Machine-learning estimates for real and hypothetical materials (not calculations):

[ML-r²SCAN with HSE06 band edges] Hf2Pd/AlN(000-1) Schottky contact (remark: this method failed a lab check): electron barrier = 1.57 eV
[ML-r²SCAN with HSE06 band edges] PdTe/Si(100) Schottky contact (remark: this method failed a lab check): electron barrier = 0.62 eV
[ML-r²SCAN with HSE06 band edges] Fe/O-terminated diamond(111) Schottky contact (remark: this method failed a lab check): electron barrier = 3.36 eV
[ML-r²SCAN with HSE06 band edges] Dy on β-Ga2O3(001) (remark: this method failed a lab check; 4f levels left out): electron barrier = -0.06 eV